Machine-learning estimates, not calculations

| Compound | Functional | Remark | Work of separation [J/m²] |
|---|---|---|---|
| Mo<sub>2</sub>N(100) (I4<sub>1</sub>/amd) deposited on YGe(001) (Cmcm) | estimated r2SCAN+rVV10 | - | 2.24 |
| PrMg(111) (Pm-3m) deposited on Sr<sub>3</sub>P<sub>2</sub>O<sub>8</sub>(0001) (R-3m) | estimated r2SCAN+rVV10 | this method failed a lab check: work of separation | 1.31 |
| V<sub>3</sub>B<sub>2</sub>(201) (P4/mbm) deposited on Pd<sub>4</sub>Se(100) (P-42<sub>1</sub>c) | estimated r2SCAN+rVV10 | - | 4.37 |
| In(110) (I4/mmm) deposited on NaBr(100) (Fm-3m) | estimated r2SCAN+rVV10 | this method failed a lab check: work of separation | 0.25 |
| Mo(111) (Im-3m) deposited on CuAl(001) (C2/m) | estimated r2SCAN+rVV10 | - | 4.02 |
| Ba<sub>2</sub>SnO<sub>4</sub>(001) (I4/mmm) deposited on BaMg<sub>2</sub>Sb<sub>2</sub>(0001) (P-3m1) | estimated r2SCAN+rVV10 | - | 1.01 |
| PrH<sub>2</sub>(110) (Fm-3m) deposited on GaAs(110) (F-43m) | estimated r2SCAN+rVV10 | this method failed a lab check: work of separation | 1.69 |
| Th(100) (Fm-3m) deposited on Y<sub>2</sub>C(0001) (R-3m) | estimated r2SCAN+rVV10 | - | 1.77 |